Machine-learning estimates, not calculations

ML-estimated DFT-HSE06 run on ferroelectric orthorhombic HfO2, O_Hf-H_i (remark: shallow levels aren't counted) finished: (2+/3+) triple donor level above the valence band = 1.03 eV
ML-estimated DFT-HSE06 run on bixbyite In2O3 (Ia-3), interstitial Co next to interstitial Cu (remark: shallow levels aren't counted) finished: (2+/3+) triple donor level above the valence band = 1.55 eV